Values estimated by a neural network (not simulated directly)

formula & symmetry & method & result \\
\hline
V$_3$Pb$_2$O$_9$ & Cc, #9 & ML-r²SCAN+U & conduction-band density-of-states effective mass 6.7 m₀ \\
LuNiAl & P-62m & ML-r²SCAN & transverse elastic wave velocity v$_t$ 2.14 km s⁻¹ \\